Calculated results with some random noise added

The P_C–C_i complex in 4H-silicon carbide (P63mc, hexagonal) was studied in approximate HSE06 hybrid DFT, where its transition level above valence band (+2/+1) equals 0.89 eV. Within approximate HSE06 hybrid DFT, the Mg_Zn–O_i complex in IGZO (P2/m, monoclinic) (ordered alloy) is found to have a binding energy (positive if they attract) (Fermi level at mid-gap) of 0.03 eV. The Na_Mg–V_O complex in magnesium oxide (Fm-3m, cubic) was studied in approximate HSE06 hybrid DFT, where its binding energy (positive if they attract) (Na_Mg(-1) + v_O(+1) → Na_Mg–v_O(0)) equals 0.58 eV. Within approximate HSE06 hybrid DFT, the Zr_Ga–O_i complex in monoclinic gallium oxide is found to have a transition level below conduction band (+1/-1) of 2.23 eV. The N_O–Zr_Al complex in sapphire (alumina) was studied in approximate HSE06 hybrid DFT, where its transition level below conduction band (+1/0) equals 6.25 eV. Within approximate r2SCAN meta-GGA, Pd hopping between interstitial positions in bixbyite yttrium oxide (Ia-3, cubic) (doubly positive, unpaired electrons: 2) (remark: If the spin changes on the way, to 0 unpaired electrons, the barrier in r2SCAN could be as low as 1.27 eV; If the spin changes on the way, to 0 unpaired electrons, the barrier in HSE06 could be as low as 1.28 eV) is found to have a migration barrier (in all three dimensions) of 1.09 eV. Within approximate r2SCAN meta-GGA, Zn hopping between interstitial positions in zircon-type hafnium silicate (I41/amd, tetragonal) (net charge 0) is found to have a migration barrier (along [0 0 1]) of 0.45 eV. Within approximate HSE06 hybrid DFT, B hopping between interstitial positions in anatase titanium dioxide (I41/amd, tetragonal) (triply positive) is found to have a migration barrier (in all three dimensions) of 0.93 eV. The F_S–Ti_Mo complex in molybdenite (molybdenum disulfide) (P63/mmc, hexagonal) was studied in approximate HSE06 hybrid DFT, where its transition level above valence band (0/-1) equals 0.13 eV. The F_Te–V_Cd complex in zinc blende cadmium telluride was studied in approximate HSE06 hybrid DFT, where its binding energy (positive if they attract) (F_Te(+1) + v_Cd(0) → F_Te–v_Cd(+1)) equals 0.43 eV. Within approximate HSE06 hybrid DFT, the As_B–Si_B complex in cubic boron arsenide (F-43m, cubic) is found to have a binding energy (positive if they attract) (As_B(0) + Si_B(+1) + e⁻ → As_B–Si_B(0)) of 0.27 eV. Within approximate HSE06 hybrid DFT, C on As's site next to a vacancy of Ga in zinc-blende GaAs (F-43m) (remark: C_As–v_Ga(0) can rearrange into a lower defect; the host may rearrange around C_As–v_Ga(0); C_As–v_Ga can rearrange into a lower defect; v_Ga can rearrange into a lower defect) is found to have a binding energy (positive if they attract) (C_As(-1) + v_Ga(0) + h⁺ → C_As–v_Ga(0)) of 0.22 eV. Li migration by the interstitial mechanism in InP (F-43m) (zinc-blende, charge +1) was studied in approximate HSE06 hybrid DFT, where its migration barrier (in all three dimensions) equals 0.54 eV. The C_B–H_i complex in c-boron nitride was studied in approximate HSE06 hybrid DFT, where its binding energy (positive if they attract) (C_B(+1) + H_i(+1) → C_B–H_i(+2)) equals -0.81 eV. Cl hopping between interstitial positions in orthorhombic disilicon dinitride oxide (Cmc21, orthorhombic) (singly negative) was studied in approximate r2SCAN meta-GGA, where its migration barrier (along [0 0 1]) equals 0.7 eV. Within approximate HSE06 hybrid DFT, the Si_Ge–Y_Ge complex in α-quartz germanium dioxide (P3121, trigonal) (remark: Si_Ge–Y_Ge can rearrange into a lower defect) is found to have a transition level above valence band (0/-1) of 1.57 eV.